Estimates for ideal, clean interfaces

compound & functional & remark & work of separation per unit area [J/m²] \\
\hline
film of orthorhombic Zn$_2$SnO$_4$(010) [spinel (110)] on orthorhombic LaYO$_3$(001) & surrogate r2SCAN+rVV10 & - & 2.3 \\
C2/m Pt3Si(110) on P21/c TaON(100) & surrogate r2SCAN+rVV10 & this method failed a lab check: work of separation & 1.5 \\
film of tetragonal MoO$_2$(100) on tetragonal NbAs(001) & surrogate r2SCAN+rVV10 & - & 3.1 \\
film of cubic BN(110) on half-Heusler TmNiSb(110) & surrogate r2SCAN+rVV10 & - & 1.4 \\